Estimated by a model fitted to DFT

* cubic indium oxide, Be–vacancy complex (Be_{In}–V_{In}): surrogate HSE06 (remark: shallow levels aren't counted) transition level above valence band (+1/0) 1.1 eV